The ML-estimated band-gap energy of Nd0.58Gd0.42CuS2 is roughly 1.13 eV.
The ML-estimated band-gap energy of Ag0.5K0.5InSe2 (I-42d) is roughly 0.59 eV.
The ML-estimated band-gap energy of Cu2.09Zn1.0282Mg0.0318Ge0.95Se4 (#82) is roughly 1.35 eV.
The ML-estimated band-gap energy of Fe0.17Zr0.96P0.04Se2 is roughly 0.70 eV.
The ML-estimated band-gap energy of VK2Cl3O11 is roughly 3.27 eV.
The ML-estimated band-gap energy of FeCu2O3 is roughly 0.74 eV.
The ML-estimated band-gap energy of Rb2GeCdTe4 is roughly 1.17 eV.
The ML-estimated band-gap energy of MnBiSbCl4 is roughly 1.94 eV.
The ML-estimated band-gap energy of Ba8Na2Pd6Se21Cl6 is roughly 1.27 eV.
The ML-estimated band-gap energy of BaAl2SiS6 is roughly 3.74 eV.
The ML-estimated band-gap energy of Sr3Tb2P4S16 is roughly 3.12 eV.
The ML-estimated band-gap energy of Tl6.65Ga0.35Ag36Te22 is roughly 0.66 eV.